Estimates, from a fitted model

For each compound: ML-estimated band gap [electronvolts]; ML-estimated total thermal conductivity [W m⁻¹ K⁻¹]; ML-estimated bulk modulus B [GPa]; ML-estimated Hill shear modulus [GPa]; ML-estimated formation enthalpy [eV/atom]
Li2ZnSiS4, 3.96 3.8 51 22.1 -1.22
Cu2NiSnS4, 1.22 2.8 72 26.5 -0.45
Sn0.09Te0.15Pb0.91Se0.85, 0.15 1.0 49.3 25.6 -0.47
BaCu0.3Ag0.7SbSe3, 1.44 0.42 34.4 17.1 -0.92
NiI1.9Br0.1, 2.05 1.8 18.7 11.1 -0.35
Y7MgMn6AsO22, 1.99 2.7 170 69 -3.01
Al0.9B0.1As0.92Sb0.08, 1.75 9 79 43.0 -0.47
Ge2Sb2Te3Se2, 0.62 0.55 41.9 19.7 -0.22
monoclinic Cs2K4Mn2O5 (C2/m, No. 12), 2.41 1.1 37.4 14.3 -1.65
Ni0.25Cu0.75O, 1.45 6.2 120 49.4 -0.91
In0.6La0.4N, 1.59 6.9 124 61 -0.74
SrCu2Se2, 2.00 1.3 59 23.8 -1.03
FeMn(TeO4)2, 1.99 4.2 124 62 -1.45
Ge0.9Sn0.1S, 1.51 1.1 34.1 20.1 -0.35
Sr2TaGe0.15In0.85O6, 4.15 2.7 157 74 -3.02
SrSbSe3, 1.27 0.63 33.7 17.0 -1.03
Al0.7Mn0.3N, 3.14 17 191 106 -1.30
Li0.98O0.02H2N, 4.79 4.0 20.2 19.8 -0.49
TeSbP, 0.74 1.8 37.1 20.2 -0.05
TaTl2V2S6, 0.58 0.9 50 26.7 -0.94
SrScLiS3, 3.03 2.2 60 37.3 -2.15
K3AlSn3As4O19, 4.18 2.5 67 36.7 -1.95
BiI0.55OBr0.45, 1.83 0.9 40.6 21.7 -1.09
CsPbBr0.5Cl2.5, 2.84 0.38 18.9 8.5 -1.63